Estimates, from a fitted model

Columns: ML-estimated volume per atom [Å³ per atom]; ML-estimated ΔH_f [eV/atom]
ThMgGa is 25 -0.46
U2Si4Ag3 is 18.4 -0.29
NaEuUO5 is 14.3 -3.20
U2Mo2Bi (I4/mmm) is 22 -0.12
PuHg is 25 -0.45
hexagonal UPtMg0.98Au0.02 (P-62m) is 21 -0.67
KUCrH3O8 is 13.6 -2.03